Estimates for ideal, clean interfaces

[estimated r2SCAN+rVV10] P6₃mc indium nitride (101̄0) grown on Pnma magnesium orthosilicate (100): work of separation = 1.63 J m⁻²